Estimated by a model fitted to DFT

When Ba$_\text{i}$ migration in hexagonal BN in P6$_3$/mmc (q = +2) is calculated with ML-HSE06, the migration barrier is 0.55 eV.
We ran estimated HSE06 on As at the O position paired with N at the O position in beta-Ga$_2$O$_3$ and found that its pairing energy (positive means attraction) for (As$_\text{O}$-N$_\text{O}$)$^{••••}$ formed from As$_\text{O}^{•••}$ + N$_\text{O}^{•}$ is 1.86 eV.
When Fe at the Ga position paired with Y at the Ga position in hexagonal GaN is calculated with estimated HSE06 (remark: shallow levels aren't counted), the (+/0) thermodynamic transition level above the valence band edge is 0.06 eV.
When Mo on Al's site next to interstitial Cl in rhombohedral LaAlO3 in R-3c is calculated with ML-HSE06, the pairing energy (positive means attraction) for (Mo$_\text{Al}$-Cl$_\text{i}$)′ formed from Mo$_\text{Al}^{×}$ + Cl$_\text{i}$′ is 0.65 eV.
We ran surrogate HSE06 on S on Te's site next to interstitial H in ZnTe in F-43m and found that its pairing energy (positive means attraction) for neutral pair from neutral constituents is 0.65 eV.
When interstitial C next to interstitial Li in diamond cubic Si in Fd-3m is calculated with ML-predicted HSE06, the pairing energy (positive means attraction) for neutral pair from neutral constituents is 1.34 eV.
When Sc on In's site next to interstitial Cu in bixbyite In2O3 in Ia-3 is calculated with ML-predicted HSE06, the pairing energy (positive means attraction) for (Sc$_\text{In}$-Cu$_\text{i}$)$^{••}$ formed from Sc$_\text{In}^{×}$ + Cu$_\text{i}^{••}$ is 0.32 eV.
When Ca at the Zr position paired with vanadium in an interstitial position in baddeleyite (ZrO$_2$) is calculated with estimated HSE06 (remark: shallow levels aren't counted), the (+/0) thermodynamic transition level above the valence band edge is 2.77 eV.
We ran ML-HSE06 on a Hf monovacancy paired with Mn in an interstitial position in polar orthorhombic HfO$_2$ in Pca2$_1$ (remark: shallow levels aren't counted) and found that its (0/-) thermodynamic transition level above the valence band edge is 2.1 eV.
When Au at the Si position paired with H in an interstitial position in zincblende Si$_{0.5}$Ge$_{0.5}$ in F$\bar{4}$3m (ordered alloy phase) is calculated with ML-HSE06 (remark: shallow levels aren't counted), the (0/-) thermodynamic transition level above the valence band edge is 0.57 eV.
We ran ML-estimated HSE06 on interstitial Co next to interstitial H in 3C-SiC in F-43m and found that its pairing energy (positive means attraction) for Fermi energy at mid-gap is 0 eV.
We ran surrogate r2SCAN on S$_\text{i}$ migration in orthorhombic Si$_2$N$_2$O in Cmc2$_1$ (q = +2) and found that its migration barrier is 0.98 eV.
When Mn at the In position paired with Cu in an interstitial position in ZB InP is calculated with estimated HSE06, the pairing energy (positive means attraction) for Fermi energy at the conduction band edge is 0.59 eV.
When migration of the Re$_\text{Al}$–V$_\text{Al}$ pair in zincblende AlAs in F$\bar{4}$3m (q = +1) is calculated with surrogate HSE06, the migration barrier is 2.36 eV.
When Hf$_\text{i}$ migration in rhombohedral YOF in R$\bar{3}$m (q = +2) is calculated with surrogate r2SCAN, the migration barrier is 1.89 eV.
We ran ML-HSE06 on C at the O position paired with Li in an interstitial position in alpha-quartz GeO$_2$ in P3$_1$21 (remark: shallow levels aren't counted) and found that its (2+/+) thermodynamic transition level above the valence band edge is 1.68 eV.
We ran ML-HSE06 on Na on Al's site next to interstitial N in α-Al2O3 in R-3c (remark: shallow levels aren't counted) and found that its (-/2-) thermodynamic transition level above the valence band edge is 3.95 eV.
When In at the Sc position paired with Nb at the Sc position in cubic Sc$_2$O$_3$ in Ia$\bar{3}$ is calculated with surrogate HSE06, the pairing energy (positive means attraction) for (In$_\text{Sc}$-Nb$_\text{Sc}$)$^{•}$ formed from In$_\text{Sc}^{×}$ + Nb$_\text{Sc}^{•}$ is 0.09 eV.
We ran ML-HSE06 on a vacancy of O next to interstitial Zn in wurtzite ZnO in P63mc and found that its pairing energy (positive means attraction) for Fermi energy at the conduction band edge is 0.85 eV.
When migration of the Cu$_\text{Ti}$–V$_\text{Ti}$ pair in anatase TiO$_2$ in I4$_1$/amd (q = -6) is calculated with ML-r2SCAN, the migration barrier is 2.02 eV.
When Co migration by the interstitial mechanism in MgO in Fm-3m (rock-salt, charge -1) is calculated with estimated HSE06, the migration barrier is 0.6 eV.
When C at the O position paired with Na at the Si position in alpha-quartz SiO$_2$ in P3$_2$21 is calculated with ML-estimated HSE06 (remark: shallow levels aren't counted), the (+/-) thermodynamic transition level above the valence band edge is 3.74 eV.
When Ga at the Be position paired with a Be monovacancy in wurtzite BeO is calculated with estimated HSE06, the pairing energy (positive means attraction) for (Ga$_\text{Be}$-V$_\text{Be}$)′′′ formed from Ga$_\text{Be}$′ + V$_\text{Be}$′′ is -0.61 eV.
We ran estimated HSE06 on Mg at the Hf position paired with Si at the Zr position in ordered Hf$_{0.5}$Zr$_{0.5}$O$_2$ in Pc (ordered alloy phase) (remark: shallow levels aren't counted) and found that its (+/0) thermodynamic transition level above the valence band edge is 0.89 eV.
We ran surrogate HSE06 on Bi on a lattice site paired with Br on a lattice site in C in Fd$\bar{3}$m and found that its pairing energy (positive means attraction) for Fermi energy at mid-gap is 1.4 eV.
We ran estimated HSE06 on C at the Si position paired with Ga at the Si position in beta-Si$_3$N$_4$ and found that its pairing energy (positive means attraction) for (C$_\text{Si}$-Ga$_\text{Si}$)$^{•}$ formed from C$_\text{Si}^{•}$ + Ga$_\text{Si}^{×}$ is 0.61 eV.
When As at the Al position paired with Sr at the Al position in wurtzite AlN in P6$_3$mc is calculated with ML-estimated HSE06 (remark: shallow levels aren't counted), the (2+/+) thermodynamic transition level above the valence band edge is 0.41 eV.
When Hf at the B position paired with Li at the B position in c-BAs is calculated with ML-HSE06 (remark: shallow levels aren't counted), the (0/-) thermodynamic transition level above the valence band edge is 0.55 eV.
When Cl migration by the vacancy mechanism in HfSiO4 in I41/amd (zircon-type, on O's site, paired with a vacancy of O, charge -1) is calculated with estimated r2SCAN, the migration barrier is 4.43 eV.
When B at the Zn position paired with Y at the Zn position in sphalerite ZnSe is calculated with estimated HSE06, the pairing energy (positive means attraction) for Fermi energy at the conduction band edge is 0.67 eV.